Estimates, from a fitted model

Columns: ML-estimated heat of formation [eV/atom]; ML-estimated volume per atom [Å³]; ML-estimated thermal conductivity [W/mK]
O9PrRhTe3: -1.64 15.09 1.3
S2Se7 (space group #227): 0.01 26.8 1.3
chromium iron oxide (CrFe2O5): -1.84 10.95 6.3
AgTe2Yb: -0.98 28.2 0.80
samarium oxide fluoride: -4.18 14.15 4.9
CsNi: 0.13 40.2 3.1
Sc6Tl3S11: -1.77 22.3 1.7
Br2HTl: -0.68 27.2 0.44